Surrogate-model predictions

| Formula | Functional | Remark | W_sep [J m-2] |
|---|---|---|---|
| hexagonal HfB2(0001)/hexagonal MoTe2(0001) | ML-predicted r2SCAN+rVV10 | this method failed a lab check: work of separation | 2.01 |